Estimates for ideal, clean interfaces

Crystal; Method; Remark; Result
tetragonal Ba2ZnN2(001) on PbFCl-type LaSF(101); ML-estimated r²SCAN+rVV10; -; work per unit area to separate the interface into two free surfaces 0.75 J/m^2
P63/mmc Co(0001) on P4/mmm CoPt(100); ML-estimated r²SCAN+rVV10; -; work per unit area to separate the interface into two free surfaces 4.14 J/m^2
hexagonal La(0001) on fcc Pd(111); ML-estimated r²SCAN+rVV10; -; work per unit area to separate the interface into two free surfaces 4.31 J/m^2
cubic SrO(100) on tetragonal SrWO4(112); ML-estimated r²SCAN+rVV10; -; work per unit area to separate the interface into two free surfaces 0.69 J/m^2
MoSi2-type TaNi2(112) on rhombohedral Ti5Al2C3(0001); ML-estimated r²SCAN+rVV10; -; work per unit area to separate the interface into two free surfaces 4.67 J/m^2
TiO2-terminated BaTiO3(001) covered by In(101); ML-estimated r²SCAN+rVV10; this method failed a lab check: a work of adhesion's change between two substrates; reversible work per unit area to separate the interface into two free surfaces 0.84 J/m^2
cubic MgPd(110) on α-Ta(100); ML-estimated r²SCAN+rVV10; -; work per unit area to separate the interface into two free surfaces 3.14 J/m^2
Td-TaIrTe4(001) on cubic CuBr(110); ML-estimated r²SCAN+rVV10; this method failed a lab check: work of separation; work per unit area to separate the interface into two free surfaces 0.21 J/m^2
B2 TiTc(100) on tetragonal Cu2ZnSnSe4(001); ML-estimated r²SCAN+rVV10; this method failed a lab check: work of separation; work per unit area to separate the interface into two free surfaces 3.23 J/m^2
rhombohedral Y2C(10-14) on rhombohedral RbDyO2(10-14); ML-estimated r²SCAN+rVV10; this method failed a lab check: work of separation; work per unit area to separate the interface into two free surfaces 1.94 J/m^2
Fddd TiGe2(010) on Pm-3m NdB6(111); ML-estimated r²SCAN+rVV10; -; work per unit area to separate the interface into two free surfaces 1.61 J/m^2
cubic TiW(111) [bcc (111)] on tetragonal CrO2(101); ML-estimated r²SCAN+rVV10; -; work per unit area to separate the interface into two free surfaces 5.19 J/m^2
Pnma HfSi(001) on Pnma TiSi(210); ML-estimated r²SCAN+rVV10; -; work per unit area to separate the interface into two free surfaces 2.32 J/m^2
Li-terminated LiAlO2(101) covered by Mg(0001); ML-estimated r²SCAN+rVV10; this method failed a lab check: a work of adhesion's change between two substrates; reversible work per unit area to separate the interface into two free surfaces 0.59 J/m^2
α2-Ti3Al(10-10) on tetragonal LuPO4(100); ML-estimated r²SCAN+rVV10; this method failed a lab check: work of separation; work per unit area to separate the interface into two free surfaces 1.29 J/m^2
tetragonal LaCuOS(001) on tetragonal SrMoO4(001); ML-estimated r²SCAN+rVV10; -; work per unit area to separate the interface into two free surfaces 0.83 J/m^2
orthorhombic ScGe2(010) on cubic CeO2(110); ML-estimated r²SCAN+rVV10; this method failed a lab check: work of separation; work per unit area to separate the interface into two free surfaces 2.8 J/m^2
cubic Cu3Au(100) on orthorhombic CaTiO3(010); ML-estimated r²SCAN+rVV10; this method failed a lab check: work of separation; work per unit area to separate the interface into two free surfaces 1.71 J/m^2
orthorhombic HfSi(110) on monoclinic La2Si2O7(011); ML-estimated r²SCAN+rVV10; this method failed a lab check: work of separation; work per unit area to separate the interface into two free surfaces 1.17 J/m^2
rutile-type TiO2(101) covered by Ir(001); ML-estimated r²SCAN+rVV10; this method failed a lab check: a work of adhesion's change between two substrates; reversible work per unit area to separate the interface into two free surfaces 2.06 J/m^2
Immm Ti3B4(001) on I41/amd TbPO4(110); ML-estimated r²SCAN+rVV10; this method failed a lab check: work of separation; work per unit area to separate the interface into two free surfaces 1.63 J/m^2
trigonal HfTe2(0001) on fluorite-type NiSi2(111); ML-estimated r²SCAN+rVV10; -; work per unit area to separate the interface into two free surfaces 0.54 J/m^2
body-centered tetragonal In(101) on rhombohedral CuFeO2(01-12); ML-estimated r²SCAN+rVV10; this method failed a lab check: work of separation; work per unit area to separate the interface into two free surfaces 0.81 J/m^2
Pm-3m PrMg(111) on Pm-3m YPt3(111); ML-estimated r²SCAN+rVV10; -; work per unit area to separate the interface into two free surfaces 3.38 J/m^2
P-62m Pd2Si(0001) on C2/c LuNbO4(22-1); ML-estimated r²SCAN+rVV10; this method failed a lab check: work of separation; work per unit area to separate the interface into two free surfaces 1.03 J/m^2
fcc Pt(111) on NaCl-type TbTe(100); ML-estimated r²SCAN+rVV10; -; work per unit area to separate the interface into two free surfaces 2.87 J/m^2
tetragonal W2B(001) on NiAs-type RhTe(10-10); ML-estimated r²SCAN+rVV10; -; work per unit area to separate the interface into two free surfaces 3.62 J/m^2
MgGa2O4(001) covered by NiAl(110); ML-estimated r²SCAN+rVV10; this method failed a lab check: a work of adhesion's change between two substrates; reversible work per unit area to separate the interface into two free surfaces 0.82 J/m^2
Cmcm Fe3Al2Si4(010) on Im-3m Nb(110); ML-estimated r²SCAN+rVV10; -; work per unit area to separate the interface into two free surfaces 3.81 J/m^2
Fm-3m Fe3Al(100) on Fm-3m Pt(100); ML-estimated r²SCAN+rVV10; -; work per unit area to separate the interface into two free surfaces 6.58 J/m^2
hexagonal YB2(11-20) on orthorhombic ScAlN2(110) [wurtzite (10-10)]; ML-estimated r²SCAN+rVV10; this method failed a lab check: work of separation; work per unit area to separate the interface into two free surfaces 2 J/m^2
tetragonal FeNi(100) on cubic LaMg2(100); ML-estimated r²SCAN+rVV10; -; work per unit area to separate the interface into two free surfaces 3.02 J/m^2